These calculated values have been blurred a little, so none is exact

compound  space group  system  functional  remark  result
litharge-type SnO  -  interstitial Ta atom in charge state +3  approximate r2SCAN  r2SCAN's barrier changed by +0.70 eV from the smaller supercell to the larger, so it may not be converged in the cell's size  migration barrier (within the (0 0 1) plane) 2 eV
La2O3  -  Zn(i) with charge +2, hexagonal  approximate r2SCAN  The lowest form's or the saddle's largest moves, in the smaller cell and then in HSE06, add up to over 0.8 Å, so HSE06's value is less sure  migration barrier (within the (0 0 1) plane) 0.21 eV
cuprite Cu2O  -  single Cl atom replacing O next to Cl at a site normally held by O  approximate HSE06  -  transition level above valence band (0/-1) 1.25 eV
monoclinic ZrO2  P21/c  Sc at a site normally held by Zr next to Y on the Zr sublattice  approximate HSE06  the host may rearrange around Sc_Zr–Y_Zr(0)  depth of the 0/-2 level below the CBM 3.86 eV
quartz-type GeO2  -  C_O + V_O complex with charge 0, unpaired electrons: 2  approximate r2SCAN  -  migration barrier (in all three dimensions) 2.15 eV
zinc-blende CdTe  -  single In atom replacing Cd adjacent to an empty Cd lattice site  approximate HSE06  -  binding energy (positive if they attract) (Fermi level at the valence band's top) 0.29 eV
α-Al2O3  -  interstitial H next to interstitial O  approximate HSE06  -  binding energy (positive if they attract) (between neutral defects) 2.55 eV
Y2O3  Ia-3  substitutional Ti on the Y sublattice diffusing with a Y vacancy in the -2 charge state, bixbyite  approximate r2SCAN  -  migration barrier (in all three dimensions) 2.83 eV
monoclinic HfO2  -  Nb on Hf's site next to interstitial N  approximate HSE06  Nb_Hf–N_i can rearrange into a lower defect; N_i can rearrange into a lower defect  neutral complex dissociation energy 2.21 eV
periclase (MgO)  -  N_O-V_O complex  approximate HSE06  -  0/-1 level, VBM-referenced 4.28 eV
wurtzite GaN  -  N at an interstitial site as a nearest neighbour of Fe occupying one Ga site  approximate HSE06  -  complex binding energy for total charge 0 1.36 eV
HfZrO4  Pc  F_O-Ti_Hf complex, an ordered alloy  approximate HSE06  -  fixed-charge binding energy (q = 0) 0.29 eV
Si2N2O  Cmc21  F substituting for O paired with P at a Si site  approximate HSE06  -  defect-pair binding energy for F_O(-1) + P_Si(-1) → F_O–P_Si(-2) 1.27 eV
ZnS  -  Cl_S-V_S pair, q = +3, zinc-blende  approximate r2SCAN  The guest and the vacancy have formal charges of one sign, so they may repel, and be kept together only by the definition  migration barrier (in all three dimensions) 1.46 eV
rhombohedral perovskite LaAlO3  -  Si on Al's site next to interstitial H  approximate HSE06  Si_Al–H_i(+2) is lower with its parts further apart  ε(+2/0) − E_V 4.04 eV
rutile SnO2  P42/mnm  single H interstitial directly beside Ga on the Sn sublattice  approximate HSE06  -  binding energy with pair and constituents neutral 3.05 eV
3C-SiC  -  vacancy left by a missing C atom and O substituting for C on neighbouring sites  approximate HSE06  -  pair binding energy (O_C(+2) + v_C(+2) → O_C–v_C(+4)) -1.44 eV
β-Ga2O3  -  one Ti atom in place of a host Ga atom and substitutional Zn on the Ga site on neighbouring sites  approximate HSE06  -  binding energy (positive if they attract) (Ti_Ga(+1) + Zn_Ga(-1) → Ti_Ga–Zn_Ga(0)) 1.02 eV
diamond cubic Si  Fd-3m  complex of germanium on the silicon site and substitutional selenium on the silicon sublattice  approximate HSE06  -  binding energy for Ge_Si(0) + Se_Si(0) → Ge_Si–Se_Si(0) 0.14 eV
Sc2O3  Ia-3  C hopping via vacancies, bixbyite, on O's site, paired with a vacancy of O, charge 0  approximate r2SCAN  -  diffusion barrier (in all three dimensions) 2.6 eV
wurtzite ZnO  -  In on Zn's site next to Si on Zn's site  approximate HSE06  -  equilibrium binding energy at the valence band's top -0.62 eV
hafnon, HfSiO4  -  H interstitial beside a Hf vacancy  approximate HSE06  v_Hf–H_i(-5) may not be converged; v_Hf(-4) may not be converged  stabilization energy of the pair in v_Hf(-4) + H_i(-1) → v_Hf–H_i(-5) -0.65 eV
α-quartz SiO2  P3221  Ga on Si's site next to N on O's site  approximate HSE06  the host may rearrange around Ga_Si–N_O(+3); Ga_Si–N_O(+3) may not be converged  binding energy (Fermi level at the valence band's top) 4.07 eV
zinc-blende GaAs  -  vacancy on the gallium site paired with an extra, interstitial hydrogen atom  approximate HSE06  v_Ga–H_i can rearrange into a lower defect; v_Ga can rearrange into a lower defect  pair binding energy (v_Ga(-1) + H_i(+1) → v_Ga–H_i(0)) 1.68 eV
BeO  P63mc  Cl_O with a neighbouring V_O carrying total charge +1, wurtzite  approximate r2SCAN  At the highest saddle the closed shell isn't the lowest electronic state  energy barrier for diffusion (excluding formation) (within the (0 0 1) plane) 5.31 eV
diamond-cubic Ge  Fd-3m  single S atom replacing Ge immediately neighbouring the O interstitial  approximate HSE06  -  reaction energy gain for S_Ge(0) + O_i(0) → S_Ge–O_i(0) 0.34 eV
cubic BAs  F-43m  As on B's site next to Be on B's site  approximate HSE06  -  energy gain upon As_B(+1) + Be_B(-1) → As_B–Be_B(0) 0.4 eV
anatase (TiO2)  -  Mg on the Ti sublattice next to Mg on the Ti sublattice  approximate HSE06  the host may rearrange around Mg_Ti–Mg_Ti(-1)  position of the -1/-4 level above the VBM 1.89 eV
zinc-blende GaP  F-43m  Zn at a site normally held by Ga as a nearest neighbour of the N-on-P substitution  approximate HSE06  -  pair binding energy for a Fermi level at the conduction band's bottom 0.4 eV
wurtzite AlN  -  nearest-neighbor pair of a Ti atom occupying an Al site and O on the N site  approximate HSE06  -  binding energy of the complex formed via O_N(+1) + Ti_Al(-1) → O_N–Ti_Al(0) 0.67 eV
TiC  -  B_i, rock-salt  approximate r2SCAN  -  migration energy (in all three dimensions) 1.9 eV
ZB InP  -  Sn on In's site next to interstitial H  approximate HSE06  -  defect-pair binding energy for Sn_In(+1) + H_i(-1) → Sn_In–H_i(0) 1.34 eV